Approximate values: calculated results with some random noise added.

The approximate r2SCAN segregation free energy at grain boundaries (ΔF_seg) for the Ta(Ti) alloy at 900 K is -0.5 eV.
Going by approximate r2SCAN, the segregation free energy at grain boundaries (ΔF_seg) for Sc in Ti at 450 K should be about -0.38 eV.
Note on the Ta(H) alloy at 500 K: segregation free energy at grain boundaries (ΔF_seg) with approximate r2SCAN is about 0.07 eV.
In this work, the segregation free energy at grain boundaries (ΔF_seg) for the Ag(Ti) alloy at 450 K at the approximate r2SCAN level is -0.10 eV.
Q: What is the approximate r2SCAN segregation free energy at grain boundaries (ΔF_seg) for the Ni(Be) alloy at 500 K? A: about -0.30 eV.
The approximate r2SCAN segregation free energy at grain boundaries (ΔF_seg) for the Co(Tc) alloy at 400 K is -0.33 eV.
The value we adopt for the approximate r2SCAN segregation free energy at grain boundaries (ΔF_seg) of Zr in Ni at 900 K is about -1.15 eV.
